compound & space group & method & room-temperature resistivity [μΩ-cm] \\
\hline
orthorhombic MgZnAg & Cmcm & ML-r²SCAN & 6.6 \\
monoclinic Sc5MoN6 & C2/m & ML-PBEsol + SOC & 46.2 \\
tetragonal CaPd6Bi & P4/mmm & ML-r²SCAN & 16.5 \\
orthorhombic ScPtAg & Cmcm & ML-GGA-PBEsol & 16.1 \\
hexagonal Sc2InLa2 & P-6m2 & ML-GGA-PBEsol & 116 \\
Cu2Ag4O9 & P-3 & ML-r²SCAN & 48 \\
hexagonal LaZrNi2Ga2 & P-6m2 & ML-r²SCAN & 57 \\
hexagonal U2Al & P6/mmm & ML-PBEsol + SOC & 61 \\
trigonal NiPt2Al3 & P-3m1 & ML-r²SCAN & 12.3 \\
TiTaW3 & Cm & ML-GGA-PBEsol & 16.3 \\
tetragonal Pt5CdSi & P4/mmm & ML-PBEsol + SOC & 18.2 \\
SrIn3P & P4/nmm & ML-PBEsol + SOC & 38.6 \\
tetragonal SnP & I4mm & ML-PBEsol + SOC & 7.8 \\
Ba3LaSn12Pd4 & I4mm & ML-PBEsol + SOC & 48 \\
orthorhombic YbPdTa2 & Cmcm & ML-r²SCAN & 42.7 \\
orthorhombic CaAu2 & Imma & ML-r²SCAN & 12.2 \\
orthorhombic LaNiGe2 & Cmcm & ML-r²SCAN & 26.4 \\
orthorhombic HoCuAl & Pnma & ML-r²SCAN & 38.0 \\
Pd3Zn2In & P4/mmm & ML-GGA-PBEsol & 7.5 \\
orthorhombic NaCa7Nd2SnRu5 & Cmcm & ML-r²SCAN & 57 \\
tetragonal HoNi2B2 & I4/mmm & ML-r²SCAN & 21.4 \\
Y2Pd3Sb5 & P21/m & ML-r²SCAN & 62 \\
rhombohedral Sr3Ac4O & R-3m & ML-GGA-PBEsol & 93 \\
triclinic Ba2CaIn3Ag2Sn & P1 & ML-r²SCAN & 71 \\
tetragonal LaCu5Ge & P4/mmm & ML-r²SCAN & 25.2 \\
tetragonal MnPtZn2 & I4/mmm & ML-r²SCAN & 11.9 \\
cubic Eu3HgO & Pm-3m & ML-r²SCAN & 40.1 \\
monoclinic SrUSn4Pd2 & Pm & ML-PBEsol + SOC & 68 \\
HfPtZn & P-62m & ML-PBEsol + SOC & 58 \\
tetragonal Zr9InFe3N7 & P4/nmm & ML-GGA-PBEsol & 43.5 \\
cubic MoN & Fm-3m & ML-r²SCAN & 20.7 \\
cubic Hf8Mg7Al4Co & Fm-3m & ML-r²SCAN & 113 \\